Estimates from a network trained on simulations for materials that may not exist

1. a-Te25.6Mg17.8O31.7N24.9: ML-r2SCAN+rVV10 (remark: a learned potential made the glass) energy of formation ΔEf -1.13 eV/atom